# Neural-network predictions for possibly hypothetical materials

We ran ML-r2SCAN meta-GGA on the (01-15) surface of Sc3Ni8Cu [R3m] and found that its WF is 4.01 eV.

We ran ML-r2SCAN+rVV10 on the (11-23) surface of Zr4ZnC2Sb [R3m] and found that its WF is 3.77 eV.

When the (311) Zr3MnGa3 surface [C2/m, #12] is calculated with ML-r2SCAN meta-GGA, the WF is 4.13 eV.

We ran ML-DFT (PBEsol) on the (11-20) La8Cr3InAg6Au2 surface [R3m, #160] and found that its WF is 3.25 eV.

When the (010) NiV2Mo surface [Immm, #71] is calculated with ML-r2SCAN meta-GGA, the WF is 4.67 eV.

We ran ML-r2SCAN meta-GGA on the (112) surface of CaGe6Bi [P4/mmm] and found that its WF is 4.08 eV.

We ran ML-r2SCAN meta-GGA on the (013) ZrBNi surface [Imma, #74] and found that its WF is 3.81 eV.

We ran ML-r2SCAN+rVV10 on the (001) ZrNbSb4 surface [P2/m, #10] and found that its WF is 4.88 eV.